# Approximate values from a learned model for possibly hypothetical materials (not first-principles results)

[ML-r2SCAN with HSE06 band edges] Ag₂BeSiO₄ in I4̄, Si_Be defect, in the growth that favours it most (remark: further charges may be stable): defect formation energy E^f for a mid-gap Fermi level = 1.81 eV
[ML-r2SCAN with HSE06 band edges] Mg3BN3 in P63/mmc, Be on B's site, in the growth that favours it most (remark: further charges may be stable): defect formation energy E^f for a mid-gap Fermi level = 1.28 eV
[ML-r2SCAN with HSE06 band edges] Cd₃ZnSe₄ in P4̄3m, Cdᵢ defect, in the growth that favours it most (remark: further charges may be stable): defect formation energy E^f for a mid-gap Fermi level = 0.70 eV
[ML-r2SCAN+rVV10 with HSE06 band edges] Sr12Mg3BeS16 in P-43m, S on Sr's site, in the growth that favours it most (remark: further charges may be stable): defect formation energy E^f for a mid-gap Fermi level = 1.85 eV
[ML-r2SCAN with HSE06 band edges] NaZnVO₄ in P2₁/c, Naᵢ defect, in the growth that favours it most (remark: further charges may be stable): defect formation energy E^f for a mid-gap Fermi level = -0.34 eV
[ML-r2SCAN with HSE06 band edges] Ag₂Ga₂SeS₃ in C2, N_S defect, in the growth that favours it most (remark: further charges may be stable): defect formation energy E^f for a mid-gap Fermi level = 2.40 eV
[ML-r2SCAN with HSE06 band edges] K4ThCr4O16 in C2/c, Cr on Th's site, in the growth that favours it most (remark: further charges may be stable): defect formation energy E^f for a mid-gap Fermi level = 1.89 eV
[ML-r2SCAN+rVV10 with HSE06 band edges] Cd₄Te₃S in Pmn2₁, Hᵢ defect, in the growth that favours it most (remark: further charges may be stable): defect formation energy E^f for a mid-gap Fermi level = 1.57 eV
[ML-r2SCAN+rVV10 with HSE06 band edges] Si13Se2 in R-3c, Se vacancy, in the growth that favours it most (remark: further charges may be stable): defect formation energy E^f for a mid-gap Fermi level = 2.33 eV
[an ML model of the study of a defect (r2SCAN, against HSE06's band edges)] HfO₂ in P2₁/c, Fe_Hf defect (remark: further charges may be stable): defect formation energy E_f (E_F at midgap, most favorable chemical potentials) = 0.73 eV
[ML-r2SCAN with HSE06 band edges] CaSO₄ in Cmcm, Cl_O defect, in the growth that favours it most (remark: further charges may be stable): defect formation energy E^f for a mid-gap Fermi level = 2.48 eV
[ML-r2SCAN with HSE06 band edges] Ba₂ZnSi₂O₇ in C2/c, K_Ba defect, in the growth that favours it most (remark: further charges may be stable): defect formation energy E^f for a mid-gap Fermi level = -0.22 eV
[an ML model of the study of a defect (r2SCAN+rVV10, against HSE06's band edges, with one trapped carrier's self-interaction removed)] Mg₄CdSe₅ in R3m, Au_Cd defect (remark: further charges may be stable): defect formation energy E_f (E_F at midgap, most favorable chemical potentials) = 0.89 eV
[ML-r2SCAN with HSE06 band edges] double perovskite Ba₂YTaO₆ in Fm3̄m, Oᵢ defect, in the growth that favours it most (remark: further charges may be stable): defect formation energy E^f for a mid-gap Fermi level = 1.97 eV
[ML-r2SCAN+rVV10 with HSE06 band edges] RbRhTe2 in P-3m1, Rh vacancy, in the growth that favours it most (remark: further charges may be stable): defect formation energy E^f for a mid-gap Fermi level = 1.45 eV
[ML-r2SCAN with HSE06 band edges] BaAs2O6 in C2/c, K on Ba's site, in the growth that favours it most (remark: further charges may be stable): defect formation energy E^f for a mid-gap Fermi level = 0.38 eV
[ML-r2SCAN with HSE06 band edges] Ca5Ga2As6 in Pbam, Sn on As's site, in the growth that favours it most (remark: further charges may be stable): defect formation energy E^f for a mid-gap Fermi level = 0.96 eV
[an ML model of the study of a defect (r2SCAN+rVV10, against HSE06's band edges)] Cd₇ZnTe₈ in F4̄3m, Na_Cd defect (remark: further charges may be stable): defect formation energy E_f (E_F at midgap, most favorable chemical potentials) = 0.49 eV
[ML-r2SCAN+rVV10 with HSE06 band edges] Rb₂S₃ in Pnma, Sb_S defect, in the growth that favours it most (remark: further charges may be stable): defect formation energy E^f for a mid-gap Fermi level = 1.54 eV
[ML-r2SCAN with HSE06 band edges] EuTiO₃Br in C2/m, Br_Eu defect, in the growth that favours it most (remark: further charges may be stable): defect formation energy E^f for a mid-gap Fermi level = 3.05 eV
[ML-r2SCAN with HSE06 band edges] double perovskite Ba₂InSbO₆, Sr_Ba defect, in the growth that favours it most (remark: further charges may be stable): defect formation energy E^f for a mid-gap Fermi level = 0.16 eV
[ML-r2SCAN+rVV10 with HSE06 band edges] HgS in F-43m, interstitial H, in the growth that favours it most (remark: further charges may be stable): defect formation energy E^f for a mid-gap Fermi level = 0.45 eV
[an ML model of the study of a defect (r2SCAN, against HSE06's band edges)] CdZnS₂ in P4̄m2, N_S defect (remark: further charges may be stable): defect formation energy E_f (E_F at midgap, most favorable chemical potentials) = 2.57 eV
[ML-r2SCAN with HSE06 band edges] AlTaO₄ in C2/m, Al_Ta defect, in the growth that favours it most (remark: further charges may be stable): defect formation energy E^f for a mid-gap Fermi level = 1.80 eV